Task: estimate the ML-DFT (r2SCAN) result for the neutral Al vacancy in Ru9Al7Sb8 (space group Fm-3m) (Al-rich chemical potentials).
Answer: defect formation enthalpy ΔHf 2.24 eV

Q: What does ML-r²SCAN with HSE06 band edges give for La substituting for Ca in double perovskite Ba2CaTeO6 (at the allowed chemical potentials that minimize its formation energy) (remark: further charges may be stable)?
A: The defect formation energy E^f for a mid-gap Fermi level is -0.07 eV.

Task: estimate the ML-DFT (r2SCAN) result for the neutral O vacancy in CaTiGeO5 (space group P21/c) (O-rich chemical potentials).
Answer: defect formation enthalpy ΔHf 3.67 eV

Q: What does ML-DFT (r2SCAN) give for Hf0.93Nb0.07O2.035 glass (remark: a learned potential made the glass)?
A: The static relative permittivity is 19.7.

Q: What does ML-r²SCAN+rVV10 with HSE06 band edges give for Li substituting for Mg in MgHgSn2As4 (space group I-4) (at the allowed chemical potentials that minimize its formation energy) (remark: further charges may be stable)?
A: The defect formation energy E^f for a mid-gap Fermi level is 0.62 eV.

Q: What does ML-DFT (r2SCAN) give for (C,Th)Ox-inserted amorphous SiO2/HfO2 (inserted cations: 50% C, 50% Th) (remark: a learned potential made the glass; this method failed a lab check; the HfO2 is largely crystalline)?
A: The ΔVt is -0.493 V.

Q: What does ML-TASK give for La3Si9B36C (space group R3m)?
A: The estimated band gap is 1.25 eV.

Q: What does ML-r²SCAN+rVV10 give for La3Y5Se8 (space group R-3m)?
A: The estimated band gap is 0.00 eV.

Task: estimate the ML-r²SCAN+rVV10 with HSE06 band edges result for Pm-3m ZrRu(110) on F-43m CdTe(100) (remark: this method failed a lab check).
Answer: electron Schottky barrier 0.43 eV

Task: estimate the ML-r²SCAN+rVV10 with HSE06 band edges result for HfW2 (111) deposited on MnPS3 (001) (remark: this method failed a lab check).
Answer: electron Schottky barrier 1.28 eV

Q: What does ML-r²SCAN+rVV10 with HSE06 band edges give for HfS3 (001) grown on HgO (11-20) (P63mc)?
A: The band offset VBM(HfS3) − VBM(HgO) is -0.71 eV.

Task: estimate the ML-r²SCAN with hybrid band edges result for amorphous Pr0.7Si0.3O1.65 on InGaSb2 (remark: a learned potential made the glass; this method failed a lab check; 4f levels left out).
Answer: CBO (Pr0.7Si0.3O1.65 relative to InGaSb2) 3.24 eV